Properties predicted by machine learning for real and hypothetical materials (not first-principles results).

Compound	Symmetry	Method	Calculated density [g/cm3]
KSc2F7	I4_1/amd	ML-r2SCAN+rVV10	3.2
AlHfCu4	F-43m	ML-r²SCAN	9